Crystal, Symmetry, System, Theory, Remark, Result
Cd3Pd(H2PO3)8·4H2O, P1, -, ML-r2SCAN+rVV10, -, electron effective mass 28 m₀
hexagonal Y₂Co₇B₃(213̄2) surface, "P6/mmm, hexagonal", -, ML-r²SCAN, -, work function 3.82 eV
rhombohedral Cs₃RbCaTa₃Br₆Cl₆, "R3̄, rhombohedral", -, ML-r2SCAN+rVV10, -, formation energy from the elements -1.84 eV/atom
ScVO₄(101) (I4₁/amd)/InP(110) (F4̄3m), -, -, ML-r2SCAN+rVV10 with HSE06 band edges, -, valence band discontinuity ΔE_v (positive if higher in ScVO₄) -2.82 eV
Zn2GeSiN4, I-42m, -, ML-r²SCAN, -, hole effective mass m_p* 1.05 m₀
Pd₃Sn contact to Ge(100), -, -, ML-r2SCAN with HSE06 band edges, this method failed a lab check, electron Schottky barrier 0.62 eV
Ca3Y3NbSi2O14, P-1, -, ML-r2SCAN+U, -, incompressibility 118 GPa
monoclinic zinc metasilicate (ZnSiO₃), "C2/c, monoclinic", -, ML-r²SCAN, without LO-TO splitting, highest Γ-point phonon frequency 1085 cm-1
perovskite lanthanum tungsten nitride, -, -, ML-r²SCAN, -, high-frequency dielectric constant ε_∞ (r2SCAN) 11.4
rhombohedral Ba₂NiAl, "R3m, rhombohedral", -, ML-r2SCAN+rVV10, -, predicted band-gap energy 0.00 eV
monoclinic BeAs₂, "C2/c, monoclinic", Ge substitutional on As (Ge_As), ML-HSE, further charges may be stable, trap level E_t − E_v (0/1−) 0.04 eV
orthorhombic InRh₇(010) surface, "Immm, orthorhombic", -, ML-r²SCAN, -, work function 4.73 eV